Surrogate-model predictions for known or invented materials

When tetragonal Ga5 La4 Sr1 (P4/mmm) is calculated with ML-r2SCAN meta-GGA, the plasma frequency is 3.46 eV.

When orthorhombic Al5 Au1 Si4 (Pmm2) is calculated with ML-r2SCAN meta-GGA, the plasma frequency is 4.12 eV.

When rhombohedral Ag3 Au2 Mg1 (R32) is calculated with ML-r2SCAN meta-GGA, the plasma frequency is 7.17 eV.

When hexagonal Cu4 In3 Pd10 Sc9 (P6_3/mcm) is calculated with ML-r2SCAN meta-GGA, the plasma frequency is 2.78 eV.

When monoclinic Ni5 Si4 Sr2 (C2/m) is calculated with ML-r2SCAN meta-GGA, the plasma frequency is 3.25 eV.

We ran ML-r2SCAN meta-GGA on tetragonal ordered Nb0.2Ta0.8Mo (P4/mmm) and found that its plasma frequency is 7.57 eV.

When tetragonal ordered In0.75Ga0.25Pd3 (I4_1/amd) is calculated with ML-r2SCAN meta-GGA, the plasma frequency is 4.08 eV.

We ran ML-r2SCAN meta-GGA on Zr3Rh2Ir (Cmmm) and found that its plasma frequency is 5.72 eV.

We ran ML-r2SCAN meta-GGA on tetragonal Ag12 Nb1 Sn3 (P4/mmm) and found that its plasma frequency is 4.45 eV.

When monoclinic Au2 Ca2 Cd1 (C2/m) is calculated with ML-r2SCAN meta-GGA, the plasma frequency is 3.97 eV.

When rhombohedral In2 Rh4 Sc1 Ti1 (R3m) is calculated with ML-r2SCAN meta-GGA, the plasma frequency is 2.97 eV.

When orthorhombic Ag1 Ba1 S4 Sn2 (Cmcm) is calculated with ML-r²SCAN+rVV10, the plasma frequency is 2.15 eV.

When hexagonal C3 Hf4 Sn1 (P6_3/mmc) is calculated with ML-r2SCAN meta-GGA, the plasma frequency is 4.35 eV.

We ran ML-r2SCAN meta-GGA on tetragonal Ge3 In1 Ir4 La2 (P-4m2) and found that its plasma frequency is 3.64 eV.

When rhombohedral Al12 Ba2 Cu5 (R-3m) is calculated with ML-r2SCAN meta-GGA, the plasma frequency is 3.84 eV.

When tetragonal Cu11 Ge2 In2 La1 Y2 (P4mm) is calculated with ML-r2SCAN meta-GGA, the plasma frequency is 4.40 eV.